- Sr2Hf2O5 (Imma, #74): ML-r2SCAN+U predicted band gap 0.00 eV